| crystal | symmetry | theory | effective mass of electrons [m₀] |
|---|---|---|---|
| EuSn2I6 | R-3m, no. 166 | ML-r2SCAN+rVV10 | 0.4 |
| La3EuO4Br4 | Pmm2, no. 25 | ML-r2SCAN | 11 |
| KSrTaSe4 | P2_1/m, no. 11 | ML-r2SCAN+rVV10 | 1.2 |
| K2Ca(SeO4)2·6H2O | P21/c | ML-r2SCAN+U | 0.6 |